Estimates, from a fitted model

The ML-estimated Debye temperature θ_D of Cmcm Ga9Rh3Tb2 is generally given as 331 K.